crystal & space group & theory & result \\
\hline
monolayer GaTe on Ir(110) & - & ML-r2SCAN+rVV10 & unrelaxed work of separation 1.6 J/m² \\
Rb3(NH3)4Br3 & I-43d & ML-r2SCAN & hole mass 8 m_e \\